Sc₂Hf₇Na₄N₁₁ (P-3m1) was studied in ML-DFT (r2SCAN), where its plasma frequency equals 3.2 eV.

Zn₄Ag₈Sr (I4/mmm) was studied in ML-DFT (r2SCAN), where its plasma frequency equals 6.1 eV.

Within ML-DFT (r2SCAN), Co₈MnY₂CaC₄ (P2₁/m) is found to have a plasma frequency of 1.7 eV.

Within ML-DFT (r2SCAN), Ir₂HfMg (Fm-3m) is found to have a plasma frequency of 2.1 eV.

Within ML-DFT (r2SCAN), Ga₃PdNb₁₂ (Pmmm) is found to have a plasma frequency of 2.8 eV.

AlPtYbGe₂ (I4mm) was studied in ML-DFT (r2SCAN), where its plasma frequency equals 4.2 eV.

PtIr₄La₈ (C2/m) was studied in ML-DFT (r2SCAN), where its plasma frequency equals 2.4 eV.

Within ML-DFT (r2SCAN), Tb4Ga12FeSn2Au (P-3m1) is found to have a plasma frequency of 3.4 eV.

InPt₄Mg (Cmmm) was studied in ML-DFT (r2SCAN), where its plasma frequency equals 5.4 eV.

PdRhB (P2₁/m) was studied in ML-DFT (r2SCAN), where its plasma frequency equals 5.2 eV.

CrBe12 (P21/m) was studied in ML-DFT (r2SCAN), where its plasma frequency equals 3.3 eV.

Li₇O₃ (Pmmn) was studied in ML-DFT (r2SCAN), where its plasma energy in r2SCAN equals 2.4 eV.

RhPt₂Ga₄La (Cmcm) was studied in ML-DFT (r2SCAN), where its plasma frequency equals 4.3 eV.

CaPd6Cu6 (Immm) was studied in ML-DFT (r2SCAN), where its plasma frequency equals 4.5 eV.

Within ML-DFT (r2SCAN), Ga₆CoFe₅ (P2/m) is found to have a plasma frequency of 2.6 eV.

PtNi₃ (Pmm2) was studied in ML-DFT (r2SCAN), where its plasma frequency equals 6.0 eV.